Estimated by a model fitted to DFT

Compound; Functional; Remark; Result
I4/mmm Ba4Sb2O(001) on I4/mmm Sr4As2O(001); estimated r²SCAN+rVV10; -; work of separation (WoS) 0.6 J/m^2
Co(100) (Fm3̄m) covered by CuSe₂(001) (Pnnm); estimated r²SCAN+rVV10; -; work of separation (WoS) 3.1 J/m^2
SrZrO₃(010) (Pnma) covered by HfO₂(001) (P4₂/nmc); estimated r²SCAN+rVV10; -; work of separation (WoS) 1.7 J/m^2
Cmcm NiB(010) on P213 RuSi(100); estimated r²SCAN+rVV10; this method failed a lab check: work of separation; work of separation (WoS) 3.2 J/m^2
Ni₃Si(110) (Pm3̄m) covered by NiB(110) (Cmcm); estimated r²SCAN+rVV10; -; work of separation (WoS) 5 J/m^2
TbN(100) (Fm3̄m) covered by ZrTe(101̄0) (P6̄m2); estimated r²SCAN+rVV10; this method failed a lab check: work of separation; work of separation (WoS) 0.6 J/m^2
Pt(111) on a VN(110) (rock salt structure) substrate; estimated r²SCAN+rVV10; this method has passed no lab check, and failed one on pairs that react; interfacial cleavage energy 3.4 J/m^2
P63/mmc Ti3Al(0001) on P63/mmc Na3As(0001); estimated r²SCAN+rVV10; this method failed a lab check: work of separation; work of separation (WoS) 1.2 J/m^2
Sr₃SiO(010) (Pnma) covered by CsCuO(100) (Cmcm); estimated r²SCAN+rVV10; -; work of separation (WoS) 0.8 J/m^2
Xe(110) (Fm3̄m) covered by FeNi(001) (P4/mmm); estimated r²SCAN+rVV10; this method failed a lab check: work of separation; work of separation (WoS) 0 J/m^2
SiO₂(101̄0) (P3₂21) covered by RbO(011) (Immm); estimated r²SCAN+rVV10; -; work of separation (WoS) 0.9 J/m^2
Si(111) (Fd3̄m) covered by MnAl(001) (P4/mmm); estimated r²SCAN+rVV10; this method failed a lab check: work of separation; work of separation (WoS) 3.3 J/m^2
BaCO₃(001) (Pnma) covered by RbHoSe₂(101̄1) (R3̄m); estimated r²SCAN+rVV10; -; work of separation (WoS) 0.6 J/m^2
Ce(001) on a SrO(110) (rock salt structure) substrate; estimated r²SCAN+rVV10; this method failed a lab check: a work of adhesion's change between two substrates; interfacial cleavage energy 1.8 J/m^2
HfO₂(110) (Pca2₁) covered by Li(100) (Im3̄m); estimated r²SCAN+rVV10; this method failed a lab check: work of separation; work of separation (WoS) 1.6 J/m^2
CoSn₂(110) (I4/mcm) covered by Fe₃C(110) (Pnma); estimated r²SCAN+rVV10; -; work of separation (WoS) 2.8 J/m^2
Mg₂Si(111) (Fm3̄m) covered by WP₂(111) (Cmc2₁); estimated r²SCAN+rVV10; this method failed a lab check: work of separation; work of separation (WoS) 1.5 J/m^2
LaCuO₂(112̄0) (R3̄m) covered by NbP(103) (I4₁md); estimated r²SCAN+rVV10; this method failed a lab check: work of separation; work of separation (WoS) 0.9 J/m^2
LaCuOSe(101) (P4/nmm) covered by YGe₃(010) (Cmcm); estimated r²SCAN+rVV10; this method failed a lab check: work of separation; work of separation (WoS) 1.6 J/m^2
WSi₂(101) (I4/mmm) covered by Tc(0001) (P6₃/mmc); estimated r²SCAN+rVV10; -; work of separation (WoS) 4.3 J/m^2
P-3m1 Ti2O(10-10) on R-3m RbSmSe2(10-14); estimated r²SCAN+rVV10; this method failed a lab check: work of separation; work of separation (WoS) 1.9 J/m^2
Ni(111) on a V₂C(111) (ζ-Fe2N structure) substrate; estimated r²SCAN+rVV10; this method has passed no lab check, and failed one on pairs that react; interfacial cleavage energy 3.9 J/m^2
Pm-3n Mo3Ge(111) on P6/mmm YbSi2(11-20); estimated r²SCAN+rVV10; -; work of separation (WoS) 3.6 J/m^2
YSi(010) (Cmcm) covered by TaN(100) (Fm3̄m); estimated r²SCAN+rVV10; -; work of separation (WoS) 1.7 J/m^2
TiN(001) on a VC(110) (rock salt structure) substrate; estimated r²SCAN+rVV10; this method has passed no lab check, and failed one on pairs that react; interfacial cleavage energy 2.7 J/m^2
ZrO₂(101) (P4₂/nmc) covered by Sb₂Te₃(0001) (R3̄m); estimated r²SCAN+rVV10; -; work of separation (WoS) 0.3 J/m^2
CaMg₂As₂(0001) (P3̄m1) covered by ZnCl₂(100) (Pna2₁); estimated r²SCAN+rVV10; -; work of separation (WoS) 0.8 J/m^2
Nb₄N₅(100) (I4/m) covered by Cu(111) (Fm3̄m); estimated r²SCAN+rVV10; -; work of separation (WoS) 2.1 J/m^2
NiGe(001) (Pnma) covered by Sb(0001) (R3̄m); estimated r²SCAN+rVV10; -; work of separation (WoS) 1 J/m^2
NaO(101̄0) (P6̄2m) covered by BP(110) (F4̄3m); estimated r²SCAN+rVV10; -; work of separation (WoS) 1.3 J/m^2
ScTaO₄(010) (P2/c) covered by LaAlO₃(0001) (R3̄c); estimated r²SCAN+rVV10; -; work of separation (WoS) 1.6 J/m^2
TiN(001) on a SrO(110) (rock salt structure) substrate; estimated r²SCAN+rVV10; this method failed a lab check: a work of adhesion's change between two substrates; interfacial cleavage energy 1.4 J/m^2